* AlxGa1−xAs (x = 0.0625)/In0.0625Al0.25Ga0.6875As heterostructure, coherently strained to (001)-oriented In0.25Al0.75As: ML-HSE06+SOC (remark: this method failed a lab check) hole barrier from the first layer into the second 0.12 eV
* SnIn2Se (I-42d, #122), Sn(Se): ML-r²SCAN+rVV10 with HSE06 band edges (remark: further charges may be stable) transition level above valence band (0/-1) 0.23 eV
* CrSi4O10 (P-1): ML-HSEsol (remark: without LO-TO splitting) top optical phonon 1237 cm-1
* PdFe8ZnAl5 (P-62m, #189): ML-GGA-PBEsol phonon-limited resistivity at 300 K 32.2 μΩ cm
* SiSe2 (P2_1/c, #14), N(Se): ML-HSE06 (remark: further charges may be stable) transition level above valence band (0/-1) 0.79 eV
* (01-15)-oriented Ni3Co6Zn3Hf6Y4 surface (R3, #146): ML-r²SCAN work function 3.53 eV
* (0 1 0)-oriented GeV4Te4 surface (Cm, #8): ML-r²SCAN+rVV10 surface energy 0.58 J/m2
* amorphous Si0.77Al0.23O1.885: ML-r²SCAN+rVV10 (remark: a learned potential made the glass) Young's modulus 74 GPa